Crystal  Symmetry  Method  Elastic modulus [GPa]
CsO4Ra2  Imma  ML-r2SCAN+U  50